Surrogate-model predictions

surrogate r2SCAN gives diffusing Br interstitials in the -1 charge state in GaP (zinc-blende) a migration barrier of 0.89 eV.

ML-predicted r2SCAN predicts that interstitial molybdenum diffusion in Al2O3 [R-3c] (corundum, charge +1) has a kinetic barrier to long-range diffusion of 2.99 eV.

ML-r2SCAN predicts that interstitial Ta atoms, q = +5 in SiC (3C) has a migration barrier of 3.26 eV.

ML-r2SCAN predicts that the interstitial Ti atom in the 0 charge state in β-Si3N4 has a diffusion barrier of 0.66 eV.

ML-predicted r2SCAN gives the +2 state of the Ni_Hf-V_Hf pair in polar orthorhombic HfO2 a migration barrier of 2.82 eV.

ML-estimated HSE06 gives diffusing As interstitials, q = +1 in anatase TiO2 a migration barrier of 1.12 eV.

surrogate r2SCAN predicts that C_O bound to a nearest-neighbour O vacancy in the -2 charge state in La2O3 (hexagonal) has a rate-limiting migration barrier of 2.35 eV.

ML-estimated r2SCAN gives Ga_Si–V_Si pair in fluorite-type NiSi2 an energy barrier for diffusion (excluding formation) of 1.67 eV.

ML-estimated HSE06 gives iodine migration by the interstitial mechanism in In2O3 [Ia-3] (bixbyite, charge -1) a kinetic barrier to long-range diffusion of 1.63 eV.

estimated r2SCAN gives the -2 state of interstitial Se atoms in InGaAs2 (ordered zinc-blende) a hopping barrier for long-range diffusion of 0.91 eV.

surrogate HSE06 gives In atom at an interstitial site in the +3 charge state in wurtzite ZnO an activation energy for migration of 1.14 eV.

ML-estimated r²SCAN predicts that vanadium migration by the interstitial mechanism in LiTaO3 [R3c] (rhombohedral, charge +2) has a migration barrier of 2.2 eV.

ML-r2SCAN gives Si on interstitial sites [+2] in YOF (rhombohedral) a migration energy of 1.63 eV.

surrogate HSE06 predicts that F in interstitial configuration with charge +1 in SrTiO3 [I4/mcm] (tetragonal) has a migration barrier of 2.12 eV.

ML-HSE06 gives Mg_i carrying total charge 0 in AlN (wurtzite) a migration energy of 1.09 eV.

ML-estimated r2SCAN predicts that C interstitial in the +4 charge state in InP [F-43m] (zinc-blende) has a migration barrier of 1.68 eV.

ML-estimated r2SCAN predicts that Sn_int, q = +4 in CdTe (zinc-blende) has a migration enthalpy of 1.27 eV.

ML-predicted r2SCAN gives the interstitial Cu atom in charge state +2 in BN (zinc-blende) a migration barrier of 1.08 eV.

ML-estimated r2SCAN gives diffusing Ga interstitials [0] in ZnTe [F-43m] (zinc-blende) an energy barrier for diffusion (excluding formation) of 0.97 eV.

ML-estimated HSE06 gives Cl atom at an interstitial site, q = -1 in bulk 2H-WS2 a migration energy of 0.99 eV.

ML-estimated r2SCAN gives the interstitial Au atom carrying total charge +1 in cuprite Cu2O a migration energy of 0.55 eV.

estimated r2SCAN gives the +3 state of Al(i) in ZnS [F-43m] (zinc-blende) a migration barrier of 1.59 eV.

surrogate r2SCAN predicts that I migration by the vacancy mechanism in Au [Fm-3m] (fcc, on Au's site, paired with a vacancy of Au) has a migration barrier of 0.8 eV.

ML-estimated r2SCAN predicts that La_B bound to a nearest-neighbour B vacancy, q = +1 in zinc-blende BAs has a kinetic barrier to long-range diffusion of 4.33 eV.